Q: What does ML-HSE06, on the structure from r²SCAN+rVV10 give for Bi1 Sc1 Se3 (Pnma)?
A: The optical dielectric constant ε∞ calculated with HSE06 is 9.8.

Q: What does ML-HSE06 give for As2 Ca1 O8 Th1 (I-4)?
A: The high-frequency relative permittivity is 3.50.

Q: What does ML-r2SCAN give for Cu1 Li1 S1 (Cmcm)?
A: The electronic dielectric permittivity εel (r2SCAN meta-GGA) is 6.11.

Task: estimate the ML-r2SCAN result for Ga2 Li2 Se3 Te1 (C2).
Answer: electronic dielectric permittivity εel (r2SCAN meta-GGA) 5.69

Q: What does ML-r²SCAN+U and HSE06 give for RaMnV2O8 (Cmmm)?
A: The high-frequency relative permittivity is 4.95.

Q: What does ML-r²SCAN0 give for Ba2Ni(BiO3)2 (Pbca)?
A: The high-frequency relative permittivity is 4.11.

Q: What does ML-r²SCAN and r²SCAN+rVV10 give for Ba2 Cu2 S1 Te2 (C2/m)?
A: The high-frequency relative permittivity is 7.92.

Q: What does ML-r2SCAN give for Ca2 O16 Pd7 (R-3)?
A: The high-frequency relative permittivity is 7.60.

Task: estimate the ML-r2SCAN result for magnesium selenide (MgSe) (F-43m).
Answer: high-frequency relative permittivity 4.20

Task: estimate the ML-r2SCAN result for MgNb2O6 (Pnma).
Answer: electronic dielectric permittivity εel (r2SCAN meta-GGA) 4.81

Q: What does ML-HSE06 give for Al1 Li1 S4 Si1 (Pc)?
A: The high-frequency relative permittivity is 4.12.

Task: estimate the ML-HSE06 result for Au1 B3 S3 Te1 (P-31c).
Answer: high-frequency relative permittivity 7.40

Task: estimate the ML-HSE06 result for Cu2 Ga1 O7 Sc1 Sr2 (Ima2).
Answer: high-frequency relative permittivity 4.10

Task: estimate the ML-HSE06 result for Ba3 Ca1 Ge1 N6 Th1 (P21/c).
Answer: high-frequency relative permittivity 6.04

Q: What does ML-r2SCAN give for Ag2 F3 Rb1 (Pmmn)?
A: The high-frequency relative permittivity is 3.07.

Task: estimate the ML-r2SCAN result for As2 Cs1 Pa1 (P63/mmc).
Answer: electronic dielectric permittivity εel (r2SCAN meta-GGA) 10.0

Task: estimate the ML-r2SCAN result for As1 Ca2 Cu1 O4 (P1).
Answer: electronic dielectric permittivity εel (r2SCAN meta-GGA) 4.27

Task: estimate the ML-HSE06 result for K3 Lu1 O7 Si2 (P63/mmc).
Answer: high-frequency relative permittivity 2.57

Task: estimate the ML-r2SCAN result for Sr3Ga2N4 (Pnna).
Answer: electronic dielectric permittivity εel (r2SCAN meta-GGA) 5.66

Q: What does ML-r2SCAN give for Fr1 In1 P2 S7 (C2)?
A: The high-frequency relative permittivity is 4.59.

Q: What does ML-r2SCAN give for Mg2ZnN2 (I4/mmm)?
A: The high-frequency relative permittivity is 6.01.

Q: What does ML-HSE06 give for Cu12 Se8 Te12 Ti5 Zn8 (P-43m)?
A: The high-frequency relative permittivity is 8.5.

Q: What does ML-r2SCAN give for Rb2Pr2TlInSe6 (P63/mmc)?
A: The high-frequency relative permittivity is 6.13.

Task: estimate the ML-r2SCAN result for cesium nitrate (CsNO3) (R-3c).
Answer: high-frequency relative permittivity 2.31

Task: estimate the ML-HSE06 result for O6 Th2 Zr1 (P42/nmc).
Answer: high-frequency relative permittivity 4.33

Q: What does ML-r2SCAN give for sodium hexafluoroniobate (NaNbF6) (R-3)?
A: The high-frequency relative permittivity is 2.04.

Task: estimate the ML-r2SCAN result for Ba2 Ca4 O12 Ti3 (P21).
Answer: electronic dielectric permittivity εel (r2SCAN meta-GGA) 4.46

Task: estimate the ML-r2SCAN result for YMg3N3 (Pnma).
Answer: electronic dielectric permittivity εel (r2SCAN meta-GGA) 5.85

Task: estimate the ML-HSE06 result for Ca5 Mo3 O20 Se2 (P1).
Answer: high-frequency relative permittivity 3.23

Q: What does ML-HSE06 give for Ni1 S4 Y2 (Fd-3m)?
A: The high-frequency relative permittivity is 6.38.

Q: What does ML-r2SCAN give for BiHCl4 (C2/c)?
A: The high-frequency relative permittivity is 3.60.

Task: estimate the ML-HSE06 result for NaBaRhF6 (P-31c).
Answer: high-frequency relative permittivity 2.19